Rb6I3BrCl2 (space group C2/m) by ML-r2SCAN+rVV10 -> effective mass of a hole (m*_h) 3.7 m_e
PtCuS2 (space group P-4m2) by ML-r2SCAN, quasi-harmonic to first order -> r2SCAN-calculated average linear thermal expansivity at T = 300 K 6.3 ×10⁻⁶ K⁻¹
Ge–Sb–S glass (34 at.% Ge, 27 at.% Sb and 39 at.% S) by ML-r2SCAN+rVV10 (remark: a learned potential made the glass) -> energy of formation ΔE_f -0.08 eV/atom
Cu–H glass (59 at.% Cu and 41 at.% H) by ML-r2SCAN (remark: a learned potential made the glass; the modulus is about 15% above a fully relaxed glass's) -> Young's modulus E 75 GPa
Ba2Sr2Cu2SiIr (space group P4mm) by ML-r2SCAN+rVV10 -> modulus of elasticity in shear 11.5 GPa
SrZr0.5Hf0.5O3/KTa0.25Nb0.75O3 on LaSc0.5In0.5O3(001) by an ML model of a dielectric-dependent hybrid+SOC (remark: this method failed a lab check) -> conduction band offset ΔE_c (positive if lower in the first layer) -2.69 eV
Ac3NaGeTe3(210) (space group Pm-3m) by an ML model of the study of adsorption in HSE06+D4 (starting from r2SCAN+rVV10's structures) -> ΔE_ads of S (HSE06-D4) -2.03 eV
RuNiBiO6 (space group P42nm) by ML-r2SCAN+U -> electron effective mass m* 1.40 m_e
SrZr0.75Sn0.25O3/YScO3 interface on LaGaO3(001) by an ML model of a dielectric-dependent hybrid+SOC (remark: this method failed a lab check) -> valence band offset ΔE_v (positive if lower in the second layer) -0.62 eV
ScMoN3 (space group P31c), (11-20) surface by ML-r2SCAN -> E_surf 1.54 J/m^2
MgNiFe4O8 (space group C2/m) by ML-r2SCAN+U (remark: without LO-TO splitting) -> highest-frequency Γ mode without LO–TO splitting 693 cm-1
β-Al1.25In0.5Ga0.25O3/β-(Al0.375Ga0.625)2O3 interface on β-Al0.75Ga1.25O3(−201) by an ML model of a dielectric-dependent hybrid+SOC (remark: this method failed a lab check) -> valence band offset ΔE_v (positive if lower in the second layer) 0.31 eV
GaBr2 (space group Pnna) by ML-r2SCAN+rVV10 -> effective mass of a hole (m*_h) 2.51 m_e
TiSnO4 (space group Pbca), (012) surface by ML-r2SCAN -> VBM depth below vacuum 7.72 eV
TaCo9Al2 (space group P4/mmm) by ML-r2SCAN -> plasma energy ħω_p (r2SCAN) 3.48 eV
amorphous Y62Hf38 at 2.861 g/cm³ by ML-r2SCAN (remark: a learned potential made the glass) -> static relative permittivity ε_r 17.0
Al3V3Ti2(121) (space group Pmmm) by ML-PBEsol -> E_surf 2.17 J/m^2
HgTiO3 (space group Pnma), neutral O vacancy, O-rich by ML-PBEsol -> E_form 2.17 eV
C12H14ClN5O4 (space group P-1) by ML-r2SCAN+rVV10 -> formation energy per atom -0.23 eV/atom
GaMg3O6 (space group R3) by ML-r2SCAN+U -> bulk modulus 156 GPa
RhGa on Ge(001) by ML-r2SCAN with HSE06 band edges (remark: this method failed a lab check) -> n-type SBH 0.62 eV
CuCa2Si3(20-21) (space group P6/mmm) by an ML model of the study of adsorption in HSE06+D4 (starting from r2SCAN's structures) -> ΔE_ads of O (HSE06-D4) -1.71 eV
Zn3LiSiTe4I3(10-10) (space group P63) by ML-r2SCAN -> E_surf 0.18 J/m^2
HgMgTeO3F2 (space group Pnma) by ML-r2SCAN -> effective mass of a hole (m*_h) 4.5 m_e